At the ML-r2SCAN level, Zr3MgCo2 (space group P4/mmm) shows an optical reflectivity R at 450 nm of 50.7 %.
According to ML-r2SCAN, MnPt$_{9}$In$_{2}$ (space group P4/mmm) has an optical reflectivity R at 450 nm of 61.9 %.
According to ML-r2SCAN, SrIrAuGa2 (space group P4/nmm) has an optical reflectivity R at 450 nm of 56.6 %.
At the ML-r2SCAN level, intermetallic Sc2TbCu (space group Fm-3m, No. 225) shows an optical reflectivity R at 450 nm of 43.3 %.
At the ML-r2SCAN level, Ca$_{2}$ScPt$_{7}$Ge$_{3}$ (space group I$\bar{4}$m2) shows an optical reflectivity R at 450 nm of 53.2 %.
At the ML-r2SCAN level, Y$_{2}$RhSc (space group Amm2) shows an optical reflectivity R at 450 nm of 47.9 %.
At the ML-r2SCAN level, CaTa$_{7}$Si$_{2}$IrW$_{3}$ (space group P4/mmm) shows an optical reflectivity R at 450 nm of 51.7 %.
According to ML-r2SCAN, GdScAl$_{4}$Ge$_{8}$Ir (space group P$\bar{1}$) has an optical reflectivity R at 450 nm of 56.1 %.